# Output of a DFT surrogate for real and hypothetical materials (not first-principles results)

[ML-r²SCAN with HSE06 band edges] Li₂MgSi [F4̄3m], Er_Li defect, Δμ at the growth limit of lowest defect ΔH_f (remark: further charges may be stable): formation energy with Fermi level in mid gap = 1.61 eV